Output of a DFT surrogate for known or invented materials

[ML-r2SCAN+rVV10 shifted to the HSE06 gap] CsKHCl₃ in Cmcm, No. 63: Abbe's number = 49
[ML-r2SCAN+rVV10 shifted to the HSE06 gap] K₃NaMgCl₆ in R3̄c, No. 167: Abbe's number = 52
[ML-r2SCAN shifted to the HSE06 gap] Li₂UTeO₇ in P2₁/c, No. 14: Abbe's number = 28
[ML-r2SCAN shifted to the HSE06 gap with spin–orbit coupling] LiAgCaBr₄ in P3̄, No. 147: Abbe's number = 31
[ML-r2SCAN shifted to the HSE06 gap] K₈Ba₁₆Pu₇NpO₄₈ in I4/mmm, No. 139: Abbe's number = 18
[ML-r2SCAN+rVV10 shifted to the HSE06 gap] C₁₀H₁₅ClCuN₂O₂Se in P1̄, No. 2: Abbe's number = 23
[ML-r2SCAN shifted to the HSE06 gap] ScNbO₄ in I4₁/a, No. 88: Abbe's number = 31
[ML-r2SCAN shifted to the HSE06 gap] KYbP2S7 in P21/c: Abbe's number = 13
[ML-r2SCAN+U+rVV10 shifted to the HSE06 gap] CdCrF₅ in C2/c, No. 15: Abbe's number = 61
[ML-r2SCAN+rVV10 shifted to the HSE06 gap] Rb₆IBr₅ in C2/m, No. 12: Abbe's number = 36
[ML-r2SCAN+rVV10 shifted to the HSE06 gap] C6H12NiN6O10 in P-1: Abbe's number = 38
[ML-r2SCAN+U shifted to the HSE06 gap] MnLaF₆ in P4/nmm, No. 129: Abbe's number = 50
[ML-r2SCAN shifted to the HSE06 gap] NaYMo₂O₈ in P3̄m1, No. 164: Abbe's number = 30
[ML-r2SCAN shifted to the HSE06 gap] Fr₂Sc₃HBr₄F₉ in P1̄, No. 2: Abbe's number = 15
[ML-r2SCAN+rVV10 shifted to the HSE06 gap] HSeO₃F in P2₁2₁2₁, No. 19: Abbe's number = 47
[ML-r2SCAN shifted to the HSE06 gap] MgZr₂ZnF₁₂ in Fm3̄m, No. 225: Abbe's number = 81